# Properties predicted by machine learning for known or invented materials (not calculations)

ML-r²SCAN predicts that glassy B₀.₅₄Ta₀.₄₆O₁.₉₆ (remark: a learned potential made the glass) has a total dielectric constant (electronic + ionic) of 10.2. ML-r2SCAN+U predicts that the Fe₉AsP₂Se₇O₁₄ (0001) surface [R3̄] has a VBM depth below vacuum of 5.51 eV. ML-HSE predicts that K₂SiI₇ [C2/c] has a predicted E_g of 1.75 eV. ML-HSE gives Al on Si's site in Ga2SiTe5 [C2] (remark: further charges may be stable) a (−/0) CTL above the VBM of 0.05 eV.